Estimated by a model fitted to DFT

{"compound": "Cc gallium(III) selenide (010) covered by Cc copper germanium sulfide (010)", "method": "ML-estimated r2SCAN+rVV10", "W_sep [J/m^2]": 1.1}
{"compound": "I4/mmm OsAl2(001) covered by Pnma barium bromide (100)", "method": "ML-estimated r2SCAN+rVV10", "W_sep [J/m^2]": 0.5}
{"compound": "Pm-3m TmIn3(100) covered by Pm-3m VTc(100)", "method": "ML-estimated r2SCAN+rVV10", "W_sep [J/m^2]": 3.2}
{"compound": "Fd-3m dititanium carbide (100) covered by Pmmn Ag3Sn(001)", "method": "ML-estimated r2SCAN+rVV10", "W_sep [J/m^2]": 2.4}
{"compound": "I4/mcm dizirconium silicide (101) covered by P6/mmm NdGa2(10-12)", "method": "ML-estimated r2SCAN+rVV10", "W_sep [J/m^2]": 2.7}
{"compound": "Pnma barium cerate (001) covered by Pm-3m FeNi3(100)", "method": "ML-estimated r2SCAN+rVV10", "remark": "this method failed a lab check: work of separation", "W_sep [J/m^2]": 2}
{"compound": "Pm-3m LaPb3(111) covered by P63/mmc Ti2GaN(0001)", "method": "ML-estimated r2SCAN+rVV10", "W_sep [J/m^2]": 2.8}
{"compound": "P-421c tetrapalladium sulfide (001) covered by Fm-3m hafnium carbide (100)", "method": "ML-estimated r2SCAN+rVV10", "W_sep [J/m^2]": 3.1}
{"compound": "I4/mmm WSi2(110) on P63/mmc TaS2(0001)", "method": "ML-estimated r2SCAN+rVV10", "W_sep [J/m^2]": 1.4}
{"compound": "F-43m aluminum phosphide (100) covered by F-43m zinc sulfide (100)", "method": "ML-estimated r2SCAN+rVV10", "W_sep [J/m^2]": 2.8}
{"compound": "Cmcm calcium sulfate (010) covered by Fm-3m rhodium(111)", "method": "ML-estimated r2SCAN+rVV10", "remark": "this method failed a lab check: work of separation", "W_sep [J/m^2]": 0.4}
{"compound": "Pca21 hafnium oxide (100) covered by I4/m Nb4N5(001)", "method": "ML-estimated r2SCAN+rVV10", "remark": "this method failed a lab check: work of separation", "W_sep [J/m^2]": 2.7}
{"compound": "Fm-3m strontium sulfide (100) covered by Im-3m vanadium(100)", "method": "ML-estimated r2SCAN+rVV10", "remark": "this method failed a lab check: work of separation", "W_sep [J/m^2]": 1.1}
{"compound": "aluminum(001)/Al-ended titanium aluminum carbide 312 (0001) stack", "method": "ML-estimated r2SCAN+rVV10", "remark": "this method has passed no lab check, and failed one on pairs that react", "W_sep [J/m^2]": 2.3}
{"compound": "Fm-3m lanthanum antimonide (100) covered by Pm-3m NbIr3(110)", "method": "ML-estimated r2SCAN+rVV10", "W_sep [J/m^2]": 3}
{"compound": "Pm-3m TbMg(110) on R-3m Ti5Al2C3(0001)", "method": "ML-estimated r2SCAN+rVV10", "W_sep [J/m^2]": 2.7}
{"compound": "Pnma thorium diselenide (101) covered by Pnnm platinum digermanide (110)", "method": "ML-estimated r2SCAN+rVV10", "remark": "this method failed a lab check: work of separation", "W_sep [J/m^2]": 0.6}
{"compound": "Fm-3m magnesium sulfide (100) covered by Fm-3m sodium bromide (100)", "method": "ML-estimated r2SCAN+rVV10", "W_sep [J/m^2]": 0.2}
{"compound": "indium(101)/cobalt monosilicide (110) stack", "method": "ML-estimated r2SCAN+rVV10", "remark": "this method has passed no lab check, and failed one on pairs that react", "W_sep [J/m^2]": 1.6}
{"compound": "I-4 zinc aluminum selenide (100) covered by P63/mmc cobalt(0001)", "method": "ML-estimated r2SCAN+rVV10", "remark": "this method failed a lab check: work of separation", "W_sep [J/m^2]": 1.2}
{"compound": "I222 Ag2BaSnS4(001) covered by Fm-3m yttrium nitride (100)", "method": "ML-estimated r2SCAN+rVV10", "W_sep [J/m^2]": 0.7}
{"compound": "C2/m Nb2Se(001) on F-43m BAs(100)", "method": "ML-estimated r2SCAN+rVV10", "remark": "this method failed a lab check: work of separation", "W_sep [J/m^2]": 1.3}
{"compound": "Fm-3m xenon(111) covered by I4/m Ti5Te4(100)", "method": "ML-estimated r2SCAN+rVV10", "remark": "this method failed a lab check: work of separation", "W_sep [J/m^2]": 0.2}
{"compound": "P-31m ditantalum nitride (10-10) covered by Pnma dinickel germanide (101)", "method": "ML-estimated r2SCAN+rVV10", "W_sep [J/m^2]": 3.7}